Rough figures, taken from calculations and perturbed at random

monoclinic HfO2 in P21/c, Ba at a site normally held by Hf and Ca substituting for Hf on neighbouring sites
functional: approximate HSE06
remark: the host may rearrange around Ba_Hf–Ca_Hf(0); the host may rearrange around Ba_Hf–Ca_Hf(-2)
ε(0/-2) − E_V: 1.57 eV